Estimated by a model fitted to DFT

{"compound": "Co(0001)–Sr-terminated cubic perovskite-type SrVO3(001) interface", "method": "ML-r2SCAN+rVV10", "remark": "this method has passed no lab check, and failed one on pairs that react", "work of separation (WoS) [J m⁻²]": 1.26}